Output of a DFT surrogate for materials that may not exist.

According to ML-r2SCAN, a (211)-oriented TiW4P3 surface (I4/mcm) has a surface formation energy of 1.85 J/m².